Predictions of a model fitted to DFT for possibly hypothetical materials.

monoclinic Rb2YP2S7 (space group C2), neutral sulfur-site vacancy, S-rich growth conditions by ML-r2SCAN+rVV10 -> formation energy E_f 1.19 eV
rhombohedral Ra15Ta5Tl15S3O2 (space group R3m), neutral radium-site vacancy, Ra-rich growth conditions by ML-DFT-r2SCAN -> formation energy E_f 1.70 eV
orthorhombic CaInAl (space group Pnma), neutral calcium-site vacancy, Ca-rich growth conditions by ML-DFT-r2SCAN -> formation energy E_f 1.95 eV
Hf3TiC4 (space group R-3m), neutral C vacancy, C-rich by ML-DFT-r2SCAN -> formation energy E_f 0.85 eV
orthorhombic Hf4InGaN2 (space group Pmmn), neutral nitrogen-site vacancy, N-rich growth conditions by ML-DFT-r2SCAN -> formation energy E_f 4.10 eV
orthorhombic LaBiSb8Te15 (space group Pmn2_1), neutral antimony-site vacancy, Sb-rich growth conditions by ML-r2SCAN+rVV10 -> formation energy E_f 0.81 eV
InIr3Te2S3 (space group P212121), neutral Te vacancy, Te-rich by ML-r2SCAN+rVV10 -> formation energy E_f 3.71 eV
orthorhombic TlBi3O6 (space group Cmc2_1), neutral oxygen-site vacancy, O-rich growth conditions by ML-DFT-r2SCAN -> formation energy E_f 1.37 eV
Sr2Ir3Ga9 (space group C2/c), neutral Ir vacancy, Ir-rich by ML-DFT-r2SCAN -> formation energy E_f 2.31 eV
Al7BN8 (space group Cm), neutral B vacancy, B-rich by ML-DFT-r2SCAN -> formation energy E_f 6.56 eV
trigonal MnGa2Si3 (space group P-31c), neutral manganese-site vacancy, Mn-rich growth conditions by ML-DFT-r2SCAN -> formation energy E_f 1.97 eV
Nb7Zn45 (space group C2/m), neutral Nb vacancy, Nb-rich by ML-DFT-r2SCAN -> formation energy E_f 1.91 eV